Throughout this document, values are a machine-learned model's estimates of what the named functional would produce, not calculations or measurements. Some random noise has been added.

The ML-DFT-HSE06 value of the binding energy for neutral defects (energy released on pairing) for Mn_Ca-Nb_Ca in fluorite calcium fluoride is 0.7 eV.
We report the ML-DFT-HSE06 binding energy Eb for neutral defects (positive means attraction) for H on O's site next to interstitial Mn in β-Ga2O3 (C2/m) as about 2.37 eV.
For the pair binding energy (neutral defects, positive means attraction) of a complex of a substitutional bismuth impurity at the aluminum site and a substitutional palladium impurity at the lanthanum site in rhombohedral lanthanum aluminate, ML-DFT-HSE06 yields 1.9 eV.
ML-DFT-HSE06 puts the pair binding energy (energy cost of separating the pair) for neutral pair from neutral constituents for a N-on-S substitution next to a Pd-on-Zn substitution in cubic ZnS at 2.5 eV.
Next is As on O's site next to interstitial Ag in monoclinic ZrO2 (P21/c), where ML-DFT-HSE06 puts the binding energy of the complex for neutral defects (positive if bound) at 3.0 eV.
Within the ML-DFT-HSE06 approximation, the pair binding energy (energy released on pairing) for neutral pair from neutral constituents for Pd on Ga's site next to interstitial Zr in zinc-blende GaAs (F-43m) takes the value 2.0 eV.
The ML-DFT-HSE06 data give the binding energy (positive if they attract) (between neutral defects) for a Cl dopant on a P site complexed with an Y dopant on a Ga site (ClP–YGa) in 3C-gallium phosphide as 1.3 eV.
At the ML-DFT-HSE06 level, the pairing energy for neutral pair from neutral constituents (positive means attraction) for N on Te's site next to Si on Te's site in ZnTe (F-43m) is about 0.20 eV.
In the ML-DFT-HSE06 description of the nearest-neighbour pair of Na at a site normally held by W and an added Cl atom on top of the layer in 1L-WSe2, the binding energy (separated minus paired, all defects neutral) is 1.4 eV.
ML-DFT-HSE06 | Pt at an interstitial site paired with Si at the Se position (Pt_{i}–Si_{Se}) in 2H-WSe2 | binding energy of the complex (positive = bound) for neutral pair from neutral constituents | 2.45 eV
